Surrogate-model predictions

Calculations on Ag on Si's site next to P on Si's site in β-Si3N4 with surrogate HSE06 yield a binding energy of the +1 complex of 0.6 eV.
Calculations on the first-neighbour pair formed by Ni at a site normally held by In and the In vacancy in bixbyite In2O3 (Ia-3) with ML-HSE06 yield a Fermi-level-dependent binding energy at the host's own trapped hole's level of 0.29 eV.
Calculations on an extra C atom between lattice sites paired with Co at an interstitial site at nearest-neighbour distance in monoclinic HfO2 (P21/c) with estimated HSE06 yield a binding energy (positive if they attract) (C_i(+1) + Co_i(+1) → C_i–Co_i(+2)) of 0.37 eV.
Calculations on Fe substituting for Hf immediately neighbouring La substituting for Hf in HfZrO4 (Pc) (an ordered alloy) with ML-HSE06 yield a fixed-charge binding energy (q = -4) of -0.19 eV.
With surrogate HSE06, we obtain for a P_C substitution paired with a Co_i interstitial in C (Fd-3m) a complex binding energy, P_C(0) + Co_i(-1) → P_C–Co_i(-1) of 1.82 eV.
With surrogate HSE06, we obtain for the Ag_Ti-As_Sr pair in tetragonal SrTiO3 a fixed-charge binding energy (q = -4) of 0.2 eV.
With surrogate HSE06, we obtain for a Cl atom occupying an O site paired with a F_O substitution in sinoite (Si2N2O) a binding energy at E_F = the conduction band's bottom of -0.01 eV.
Calculations on bismuth replacing a silicon atom next to palladium substituting for silicon in 4H-SiC with ML-predicted HSE06 yield a binding energy (positive if they attract) (Fermi level at the conduction band's bottom) of -0.31 eV.